Estimated by a model fitted to DFT

{"compound": "c-Si", "system": "Cu_i-O_i pair", "method": "estimated HSE06", "binding energy (positive if they attract) (Cu_i(+1) + O_i(0) → Cu_i–O_i(+1)) [eV]": 0.28}
{"compound": "monoclinic HfO2", "system": "nearest-neighbour configuration of the Ca_Hf substitutional defect and a single N interstitial", "method": "ML-HSE06", "binding energy, neutral complex from neutral partners [eV]": 3.77}
{"compound": "α-SnO", "space_group": "P4/nmm", "system": "lithium interstitial beside beryllium substituting for tin", "method": "ML-estimated HSE06", "E_B (neutral) [eV]": 0.72}
{"compound": "HfZrO4", "space_group": "Pc", "system": "Sb on Zr's site next to interstitial K, an ordered alloy", "method": "surrogate HSE06", "binding energy of the pair in charge state 0 [eV]": 0.45}
{"compound": "bixbyite Sc2O3", "system": "Li_i defect next to the O vacancy", "method": "ML-predicted HSE06", "complex binding energy, v_O(-1) + Li_i(0) → v_O–Li_i(-1) [eV]": 1.13}
{"compound": "wurtzite GaN", "system": "one Ge atom in place of a host Ga atom as a nearest neighbour of one Be atom in an interstitial position", "method": "surrogate HSE06", "binding energy (positive if they attract) (Ge_Ga(+1) + Be_i(+2) → Ge_Ga–Be_i(+3)) [eV]": -1.04}
{"compound": "bixbyite In2O3", "system": "Y occupying one In site adjacent to Be at a site normally held by In", "method": "ML-estimated HSE06", "binding energy (positive if they attract) (between neutral defects) [eV]": 0.28}
{"compound": "wurtzite AlN", "system": "Cl on N's site next to interstitial Ni", "method": "ML-predicted HSE06", "binding energy (positive if they attract) (between neutral defects) [eV]": 0.83}
{"compound": "2H-WS2", "space_group": "P63/mmc", "system": "Mg on W's site next to Y on W's site", "method": "ML-predicted HSE06", "stabilization energy of the pair in Mg_W(0) + Y_W(0) → Mg_W–Y_W(0) [eV]": 1.43}
{"compound": "Si2N2O", "space_group": "Cmc21", "system": "In at a site normally held by Si next to a single Al atom replacing Si", "method": "ML-HSE06", "E_B (neutral) [eV]": 0.43}
{"compound": "3C-SiC", "system": "Ge substituting for Si paired with a Sc atom occupying a C site", "method": "ML-estimated HSE06", "binding energy (positive if they attract) (Ge_Si(0) + Sc_C(-1) → Ge_Si–Sc_C(-1)) [eV]": 0.02}
{"compound": "ZB InP", "system": "Cu_In-V_P complex", "method": "estimated HSE06", "binding energy of the -1 complex [eV]": 1.31}
{"compound": "monoclinic ZrO2", "system": "one H atom in an interstitial position as a nearest neighbour of a single Si atom replacing Zr", "method": "ML-HSE06", "complex binding energy with E_F at mid-gap [eV]": 0.7}
{"compound": "α-Al2O3", "space_group": "R-3c", "system": "complex of Se substituting for O and a H interstitial", "method": "estimated HSE06", "fixed-charge binding energy for Se_O(0) + H_i(-1) → Se_O–H_i(-1) [eV]": 0.22}
{"compound": "cubic GaAs", "system": "fluorine substituting for arsenic next to substitutional tin on the gallium sublattice", "method": "ML-estimated HSE06", "binding energy with pair and constituents neutral [eV]": 0.98}
{"compound": "In0.5Ga0.5As, with In and Ga in alternate (001) planes (the real alloy is mostly random)", "system": "complex of the Nb_In substitutional defect and Mg at a site normally held by Ga at nearest-neighbour separation", "method": "ML-predicted HSE06", "association energy for Mg_Ga(-1) + Nb_In(0) → Mg_Ga–Nb_In(-1) [eV]": 0.08}
{"compound": "rutile TiO2", "system": "first-neighbour pair formed by one Cr atom in an interstitial position and an empty O lattice site", "method": "surrogate HSE06", "energy gain upon v_O(+1) + Cr_i(+1) → v_O–Cr_i(+2) [eV]": 0.5}
{"compound": "β-Ga2O3", "system": "Ca atom occupying a Ga site paired with substitutional W on the Ga sublattice", "method": "estimated HSE06", "energy lowering upon pairing, Ca_Ga(-1) + W_Ga(+1) → Ca_Ga–W_Ga(0) [eV]": 0.51}
{"compound": "wurtzite ZnO", "system": "Cl_O-Na_i complex", "method": "surrogate HSE06", "binding energy with pair and constituents neutral [eV]": -0.43}
{"compound": "alpha-quartz SiO2", "space_group": "P3221", "system": "Br on O's site next to Cd on Si's site", "method": "surrogate HSE06", "binding energy (positive if they attract) (Fermi level at the conduction band's bottom) [eV]": -0.18}
{"compound": "β-Si3N4", "system": "interstitial H atom adjacent to an interstitial C atom", "method": "ML-predicted HSE06", "energy lowering upon pairing, C_i(0) + H_i(-1) → C_i–H_i(-1) [eV]": 2.82}
{"compound": "rock-salt MgO", "system": "Sr_Mg substitutional defect as a nearest neighbour of an empty O lattice site", "method": "ML-estimated HSE06", "energy lowering upon pairing, Sr_Mg(0) + v_O(0) → Sr_Mg–v_O(0) [eV]": 0.45}
{"compound": "zinc-blende SiGe", "space_group": "F-43m", "system": "Sb substituting for Si with interstitial Li as its nearest neighbour, an ordered alloy", "method": "estimated HSE06", "binding energy of the complex formed via Sb_Si(+1) + Li_i(+1) → Sb_Si–Li_i(+2) [eV]": -0.28}
{"compound": "hexagonal La2O3", "system": "complex of Ti on the La site and an extra, interstitial H atom", "method": "estimated HSE06", "binding energy (positive if they attract) (between neutral defects) [eV]": 2.77}